Machine-learning estimates, not calculations

A complex of arsenic substituting for silicon and an extra, interstitial lithium atom in α-quartz SiO2 was studied in ML-estimated HSE06 (remark: shallow levels aren't counted), where its +2/+1 charge-state transition energy above the VBM equals 2.83 eV.

Within estimated r2SCAN, Cd_Sn–V_Sn pair with charge -6 in SnO2 (rutile) is found to have a migration barrier of 2.18 eV.

The F_O-Mn_i complex in anatase TiO2 [I41/amd] was studied in ML-predicted HSE06, where its stabilization energy of the pair in F_O(+1) + Mn_i(+4) → F_O–Mn_i(+5) equals -0.39 eV.

Within ML-HSE06, a complex of an Ag atom occupying a C site and substitutional Be on the Si sublattice in 4H-SiC is found to have a binding energy evaluated at the conduction band's bottom of -1.21 eV.

Within estimated HSE06, iron migration by the interstitial mechanism in ZrO2 [P42/nmc] (tetragonal, charge +1) is found to have a migration barrier of 1.9 eV.

The Cu_Zr-Ga_Hf complex in HfZrO4 [Pc] (an ordered alloy) was studied in ML-predicted HSE06, where its complex binding energy for total charge -2 equals 0.36 eV.

Within ML-estimated HSE06, the Li_W-P_W complex in 2H-WSe2 is found to have a binding energy of the pair in charge state -3 of 0.16 eV.

Within ML-estimated HSE06, a nearest-neighbor pair of a nitrogen vacancy and hafnium at a gallium site in wurtzite GaN [P63mc] is found to have a binding energy for E_F pinned at mid-gap of -0.57 eV.

The F-on-O substitution immediately neighbouring one Nb atom in place of a host Hf atom in polar orthorhombic HfO2 was studied in ML-estimated HSE06 (remark: shallow levels aren't counted), where its thermodynamic charge transition level (+2/+1) from the valence band equals 3.58 eV.

The 0 state of the C interstitial in β-Si3N4 was studied in ML-HSE06, where its long-range migration barrier equals 1.27 eV.

Within surrogate HSE06, the B_Si-Ga_Si complex in Si-I is found to have a pair binding energy at total charge -1 of -0.02 eV.

Substitutional Ge on the Zn sublattice diffusing with a Zn vacancy in charge state 0 in ZnO (wurtzite) was studied in ML-estimated HSE06, where its activation energy for migration equals 1.82 eV.

A complex of W substituting for In and the Cd-on-Ga substitution at nearest-neighbour separation in InGaZnO4 [P2/m] (an ordered alloy) was studied in surrogate HSE06, where its binding energy (positive if they attract) (Cd_Ga(-1) + W_In(+1) → Cd_Ga–W_In(0)) equals 0.38 eV.

Within ML-predicted HSE06, indium substituting for gallium paired with lithium replacing a gallium atom in beta-Ga2O3 [C2/m] (remark: shallow levels aren't counted) is found to have a transition level above valence band (+1/0) of 1.05 eV.

C at a Si site next to Na replacing a Ge atom in zinc-blende SiGe [F-43m] (an ordered alloy) was studied in ML-HSE06, where its stabilization energy of the pair in C_Si(0) + Na_Ge(+1) → C_Si–Na_Ge(+1) equals 1.01 eV.

A complex of an Al atom occupying a Cu site and a Ni atom at an interstitial site in cuprite Cu2O was studied in estimated HSE06, where its complex binding energy, Al_Cu(+1) + Ni_i(0) → Al_Cu–Ni_i(+1) equals 0.08 eV.

Within ML-estimated HSE06, the Li_Mo-H_i pair in 2H-MoS2 [P63/mmc] is found to have a binding energy for all-neutral constituents of 2.14 eV.

Substitutional Te on the O sublattice diffusing with a O vacancy [0] in wurtzite BeO was studied in ML-r2SCAN, where its kinetic barrier to long-range diffusion equals 5.33 eV.

Within ML-estimated HSE06, an In atom occupying a Ga site paired with a Mn interstitial in zinc-blende GaAs is found to have a pair binding energy at total charge +1 of 0.11 eV.

A sulfur atom occupying a germanium site paired with a lithium interstitial in diamond-cubic Ge [Fd-3m] was studied in ML-predicted HSE06, where its pair binding energy at total charge +1 equals 0.61 eV.

The In interstitial, q = +1 in SrTiO3 [I4/mcm] (tetragonal) was studied in ML-predicted r2SCAN, where its migration barrier equals 1.02 eV.

Within surrogate HSE06, Hf on the Al site beside Be in place of one Al atom in rhombohedral LaAlO3 is found to have a defect-pair binding energy for Be_Al(+1) + Hf_Al(+1) → Be_Al–Hf_Al(+2) of 0.15 eV.

Within estimated HSE06, a F_i interstitial beside interstitial Cl in rock-salt MgO (remark: shallow levels aren't counted) is found to have a transition level above valence band (+1/0) of 1.03 eV.

A B atom occupying a Zn site paired with Se on the Zn site in zinc-blende ZnSe was studied in surrogate HSE06 (remark: shallow levels aren't counted), where its transition level above valence band (+1/-1) equals 1.68 eV.